KInP2O7 (space group P21/c), at 300 K; ML-r²SCAN; κ_lat (c axis) 0.96 W/m-K